Surrogate-model predictions

Q: What does ML-estimated HSE06 hybrid DFT give for F on O's site next to a vacancy of O in MgO (Fm-3m)?
A: The binding energy of the complex (neutral defects, energy released on pairing) is 0.16 eV.

Task: estimate the ML-HSE06 hybrid DFT result for Na_Ge-Co_i in rutile GeO2 (P4_2/mnm).
Answer: binding energy of the complex (Na_Ge^{0} + Co_i^{2+} → (Na_Ge-Co_i)^{2+}, energy released on pairing) 2.14 eV

Task: estimate the surrogate HSE06 hybrid DFT result for La_Ga-O_i in monoclinic Ga2O3.
Answer: binding energy of the complex (La_Ga^{+} + O_i^{+} → (La_Ga-O_i)^{2+}, energy released on pairing) 0.54 eV

Q: What does surrogate HSE06 hybrid DFT give for Ga_N-Vac_B in BN (F-43m)?
A: The binding energy of the complex (neutral defects, energy released on pairing) is 6.99 eV.

Task: estimate the ML-predicted HSE06 hybrid DFT result for C_Ge-Ni_i in diamond-cubic Ge (Fd-3m).
Answer: binding energy of the complex (C_Ge^{0} + Ni_i^{0} → (C_Ge-Ni_i)^{0}, energy released on pairing) 0.21 eV

Task: estimate the ML-estimated HSE06 hybrid DFT result for interstitial Cr next to interstitial Si in diamond cubic Si (Fd-3m).
Answer: binding energy of the complex (Cr_i^{+} + Si_i^{-} → (Cr_i-Si_i)^{0}, energy released on pairing) 2.24 eV

Q: What does ML-estimated HSE06 hybrid DFT give for Vac_Hf-Be_i in baddeleyite-type HfO2?
A: The binding energy of the complex (Vac_Hf^{2-} + Be_i^{2+} → (Vac_Hf-Be_i)^{0}, energy released on pairing) is 3.52 eV.

Q: What does ML-HSE06 hybrid DFT give for Sc on W's site next to a vacancy of W in 2H-WS2 (P63/mmc)?
A: The binding energy of the complex (EF = Ev + Eg/2, energy released on pairing) is 0.61 eV.

Task: estimate the surrogate HSE06 hybrid DFT result for Br on O's site next to N on O's site in bixbyite In2O3 (Ia-3).
Answer: binding energy of the complex (Br_O^{+} + N_O^{+} → (Br_O-N_O)^{2+}, energy released on pairing) 0.15 eV

Task: estimate the ML-predicted HSE06 hybrid DFT result for In_Si-Cl_i in 4H-SiC (P6_3mc).
Answer: binding energy of the complex (neutral defects, energy released on pairing) 3.51 eV

Q: What does estimated HSE06 hybrid DFT give for Sn_La-Y_La in hexagonal La2O3?
A: The binding energy of the complex (EF = Ev + Eg/2, energy released on pairing) is 0.17 eV.

Q: What does ML-HSE06 hybrid DFT give for C_Be-Mg_Be in bromellite (BeO)?
A: The binding energy of the complex (C_Be^{0} + Mg_Be^{0} → (C_Be-Mg_Be)^{0}, energy released on pairing) is 0.64 eV.

Task: estimate the surrogate HSE06 hybrid DFT result for Na_Al-Zr_Al in α-Al2O3 (R-3c).
Answer: binding energy of the complex (Na_Al^{-} + Zr_Al^{+} → (Na_Al-Zr_Al)^{0}, energy released on pairing) 0.92 eV

Task: estimate the estimated HSE06 hybrid DFT result for Al_Ga-Vac_Ga in CuAu-I ordered GaInAs2 (alloy in an ordered configuration).
Answer: binding energy of the complex (Al_Ga^{0} + Vac_Ga^{-} → (Al_Ga-Vac_Ga)^{-}, energy released on pairing) 0.05 eV

Task: estimate the ML-predicted HSE06 hybrid DFT result for As_Hf-Y_Zr in ZrHfO4 (Pc) (alloy in an ordered configuration).
Answer: binding energy of the complex (As_Hf^{+} + Y_Zr^{-} → (As_Hf-Y_Zr)^{0}, energy released on pairing) 0.43 eV

Q: What does surrogate HSE06 hybrid DFT give for Zn on Y's site next to interstitial Be in cubic Y2O3 (Ia-3)?
A: The binding energy of the complex (Zn_Y^{0} + Be_i^{2+} → (Zn_Y-Be_i)^{2+}, energy released on pairing) is 0.85 eV.